Machine-learning estimates, not calculations

Compound; Method; Remark; Work of separation per unit area [J/m^2]
Ru(0001)/Ge(111); ML-predicted r²SCAN+rVV10; this method failed a lab check: work of separation; 3.14